Properties predicted by machine learning for known or invented materials (not simulated directly).

[ML-r²SCAN+rVV10] NaSr(GdF4)(SO4) (space group I-4m2): elastic shear modulus = 33.1 GPa
[ML-HSE06] amorphous Ga31.2Y4La2.8Sc2O60 (remark: a learned potential made the glass): predicted band gap (tail states included) = 4.43 eV
[ML-r2SCAN] Mn3Se2S4 (space group Pbca): effective mass of holes = 1.01 m0
[an ML model of the study of a defect (r²SCAN, against HSE06's band edges)] Ba3La2Sb4 (space group C2221), Zn_i defect (remark: further charges may be stable): defect formation enthalpy at mid-gap E_F under the growth conditions most favourable to the defect = 0.75 eV
[ML-r²SCAN+rVV10] In2RuO5 (space group C2/c): bulk modulus B_0 = 191 GPa
[ML-r2SCAN] DyAsTe (space group Pnma) (remark: without LO-TO splitting): maximum zone-center phonon frequency (no LO-TO splitting) = 202 cm^-1
[ML-r²SCAN+rVV10] amorphous Si15.8Al11.3Zr6.4B4.1O52.4N10 (remark: a learned potential made the glass): Young's modulus E = 106 GPa
[ML-r2SCAN] CaYGaZn (space group P4mm): bulk modulus B_0 = 51.5 GPa